According to ML-r2SCAN, a Hf7O16Pb(11-3) slab (space group P-1) has an ionization potential of 6.82 eV.
According to ML-r²SCAN+U, a perovskite holmium orthochromite(301) slab (remark: 4f levels left out) has an ionization potential of 5.19 eV.
At the ML-r2SCAN level, a PbS4Tl2Zr(010) slab (space group C2/c) shows an ionization potential of 4.84 eV.
According to ML-r²SCAN+rVV10, a strontium borophosphate(10-12) slab (space group P3_221) has an ionization potential of 6.89 eV.
At the ML-r2SCAN level, an O5Sb2Sr4(101) slab (space group Pnna) shows an ionization potential of 3.18 eV.
According to ML-r²SCAN+U, the (31-1) surface of PbMo(PO4)2 (space group C2/m) has an ionization potential of 6.56 eV.
According to ML-PBEsol, the (311) surface of ZnTeO4 (space group Pbcn) has an ionization potential of 7.53 eV.
At the ML-r²SCAN+rVV10 level, a Cl4GeSn(11-2) slab (space group C2/m) shows an ionization potential of 6.52 eV.